Estimates for ideal, clean interfaces

{"compound": "tetragonal ZrSiSe (001)/tetragonal CuInSe2 (101) stack", "method": "ML-estimated r2SCAN+rVV10", "remark": "this method failed a lab check: work of separation", "work of separation [J/m²]": 0.2}
{"compound": "P4/mmm FePt(100) on P63/mcm Ti5Si3(0001)", "method": "ML-estimated r2SCAN+rVV10", "work of separation [J/m²]": 4.5}
{"compound": "orthorhombic ScGe2 (010)/tetragonal Hf2Si (211) stack", "method": "ML-estimated r2SCAN+rVV10", "work of separation [J/m²]": 3.4}
{"compound": "tetragonal CoSn2 (101)/cubic FeRh (100) stack", "method": "ML-estimated r2SCAN+rVV10", "work of separation [J/m²]": 3.3}
{"compound": "Ir(111) on B-ended MgB2(0001) (aluminium diboride structure)", "method": "ML-estimated r2SCAN+rVV10", "remark": "this method has passed no lab check, and failed one on pairs that react", "work of separation [J/m²]": 4.9}
{"compound": "rock-salt ErAs (100)/cubic MgAu (111) stack", "method": "ML-estimated r2SCAN+rVV10", "work of separation [J/m²]": 1.4}
{"compound": "tetragonal SrAu2O4 (112)/hexagonal MoS2 (0001) stack", "method": "ML-estimated r2SCAN+rVV10", "work of separation [J/m²]": 0.6}
{"compound": "F-43m AlP(111)B on F-43m BN(110)", "method": "ML-estimated r2SCAN+rVV10", "work of separation [J/m²]": 0.3}
{"compound": "SiO2 (100) [P4_12_12]/pyrochlore Gd2Ti2O7 (110) stack", "method": "ML-estimated r2SCAN+rVV10", "work of separation [J/m²]": 2}
{"compound": "rock-salt MgO (100)/trigonal BaMg2P2 (10-11) stack", "method": "ML-estimated r2SCAN+rVV10", "work of separation [J/m²]": 0.5}
{"compound": "rhombohedral SmSI (0001)/orthorhombic Pb2OClF (111) stack", "method": "ML-estimated r2SCAN+rVV10", "work of separation [J/m²]": 0.2}
{"compound": "AgMg (110)/rock salt-structured TiC (001)", "method": "ML-estimated r2SCAN+rVV10", "remark": "this method has passed no lab check, and failed one on pairs that react", "work of separation [J/m²]": 1.7}
{"compound": "fluorite-type NiSi2 (111)/trigonal GaAsO4 (0001) stack", "method": "ML-estimated r2SCAN+rVV10", "remark": "this method failed a lab check: work of separation", "work of separation [J/m²]": 1.5}
{"compound": "cubic Mo3Si (100)/tetragonal Fe2B (001) stack", "method": "ML-estimated r2SCAN+rVV10", "work of separation [J/m²]": 4.8}
{"compound": "rock-salt TbAs (100)/olivine-type BeAl2O4 (010) stack", "method": "ML-estimated r2SCAN+rVV10", "remark": "this method failed a lab check: work of separation", "work of separation [J/m²]": 1.1}
{"compound": "tetragonal YSi2 (001)/TaN (11-20) [P-62m] stack", "method": "ML-estimated r2SCAN+rVV10", "work of separation [J/m²]": 1.9}